Estimates, from a fitted model

compound | ML-estimated elastic modulus [GPa]
Sm<sub>2</sub>N<sub>3</sub> = 170
Ti<sub>0.55</sub>Ta<sub>0.44</sub>V<sub>0.01</sub>C<sub>0.9</sub>Si<sub>0.1</sub> = 430
Cr<sub>0.92</sub>Fe<sub>0.08</sub> = 290
VMo<sub>2</sub> = 230
Fe1.96Ge2.04N0.86 = 200
CoTaO4 (cobalt tantalum oxide) = 260
SrYb<sub>2</sub>Co<sub>4</sub>O<sub>10</sub> = 220
Dy<sub>2</sub>Er<sub>2</sub>Lu<sub>2</sub>Ge<sub>6</sub>O<sub>21</sub> = 160
InMo<sub>2</sub>C = 230
Ti3Si0.52Ge0.48C2 (P63/mmc) = 320
Ta<sub>0.4</sub>Nb<sub>0.6</sub>C = 490
ZrEuAs = 100
Zr<sub>0.91</sub>Y<sub>0.09</sub>O<sub>1.926</sub> = 220
C<sub>4</sub>AlN<sub>3</sub> = 34
V<sub>0.9</sub>Ta<sub>0.1</sub>C<sub>0.88</sub> = 440
Zr<sub>0.6</sub>Dy<sub>0.4</sub>O<sub>1.926</sub> = 230
In<sub>2</sub>W = 130
Mn2Co = 210
NaAs = 34
Ga<sub>2</sub>Mo = 200
Ba0.92Ni4Sb7.28Sn4.72 = 110
Mn<sub>6</sub>Co<sub>16</sub>Ge<sub>7</sub> = 220
cubic CrN<sub>0.873</sub>O<sub>0.097</sub> (Fm-3m) = 390
Zr2AlC0.45N0.55 = 240